1. GeSeO (R3m): ML-HSE06+D3 energy of formation -0.78 eV/atom